formula	space group	method	unscreened plasma frequency [eV]
Cu₆GeAsS₃N₅	No. 193	ML-r²SCAN	1.44
Y₁₈Hf₂Te₂P₁₅Se₃	No. 51	ML-r²SCAN	2.75
NdAlPb	No. 194	ML-r²SCAN	2.42
CaYCu10	Pmmm	ML-r²SCAN	5.44
NbMnVCo	No. 216	ML-r²SCAN	3.31
SrTaCu2As3	R3m	ML-r²SCAN	1.66
Ga₂TiO₂	No. 2	ML-r²SCAN	4.12
MgZr₆In	No. 200	ML-r²SCAN	2.97